Surrogate-model predictions

PdSi (101) grown on cubic TaN (100)
functional: estimated r2SCAN+rVV10
ideal work of separation: 2.07 J/m^2

MgAg (100) grown on Mg₂Si (110)
functional: estimated r2SCAN+rVV10
remark: this method failed a lab check: work of separation
ideal work of separation: 1.57 J/m^2

CoSi₂ (111) grown on Pt (110)
functional: estimated r2SCAN+rVV10
ideal work of separation: 4.26 J/m^2

YGa₂ (0001) grown on wurtzite CuI (112̄0)
functional: estimated r2SCAN+rVV10
remark: this method failed a lab check: work of separation
ideal work of separation: 1.56 J/m^2

P6/mmm HfB2(0001) on Fd-3m Ge(110)
functional: estimated r2SCAN+rVV10
remark: this method failed a lab check: work of separation
ideal work of separation: 3.64 J/m^2

F-43m SiGe(110) on F-43m BeTe(110)
functional: estimated r2SCAN+rVV10
ideal work of separation: 1.79 J/m^2

Pm (0001) grown on hexagonal ZnS (101̄0) [4H polytype]
functional: estimated r2SCAN+rVV10
remark: this method failed a lab check: work of separation
ideal work of separation: 2.1 J/m^2

MoP (101̄1) grown on Ru (101̄1)
functional: estimated r2SCAN+rVV10
ideal work of separation: 4.78 J/m^2